Sc5AgZn4 (P4/mmm) by ML-r2SCAN → bandwidth of hyperbolic dispersion 0.00 eV
LaNiPtGa2 (No. 129) by ML-r2SCAN → bandwidth of hyperbolic dispersion 0.00 eV
Y2PdPt2 (Immm) by ML-r2SCAN → bandwidth of hyperbolic dispersion 0.00 eV
CuZn2Ga6 (No. 146) by ML-r2SCAN → bandwidth of hyperbolic dispersion 0.00 eV
MoZn6 (No. 12) by ML-r2SCAN → bandwidth of hyperbolic dispersion 0.00 eV
BaAgHg (No. 187) by ML-r2SCAN → bandwidth of hyperbolic dispersion 0.00 eV
Sn8Ni2Pt (No. 71) by ML-r2SCAN → bandwidth of hyperbolic dispersion 0.00 eV
LaPt2SnSi (No. 129) by ML-r2SCAN → bandwidth of hyperbolic dispersion 0.00 eV
Th2Mo2C3 (C2/m) by ML-r2SCAN → bandwidth of hyperbolic dispersion 0.00 eV
CuPt3S (I4/m) by ML-r2SCAN → bandwidth of hyperbolic dispersion 0.00 eV
Pt6NiGa8 (R-3) by ML-r2SCAN → bandwidth of hyperbolic dispersion 0.00 eV
Ga5Sb2AsN (No. 123) by ML-r2SCAN+rVV10 → bandwidth of hyperbolic dispersion 0.00 eV
Mg2RhIn6 (No. 136) by ML-r2SCAN → bandwidth of hyperbolic dispersion 0.00 eV
Zr2NP (R-3m) by ML-r2SCAN → bandwidth of hyperbolic dispersion 0.00 eV
Ag2NiSb3Al4 (No. 63) by ML-r2SCAN → bandwidth of hyperbolic dispersion 0.01 eV
ordered Ba2.5Sr2.5Si3 (No. 130) by ML-r2SCAN → bandwidth of hyperbolic dispersion 0.00 eV